# Machine-learning estimates for known or invented materials (not calculations)

BaSc4Cu4FeO13 in P4/m was studied in ML-r2SCAN+U, where its vib. free energy (100 K) equals 59 meV/atom.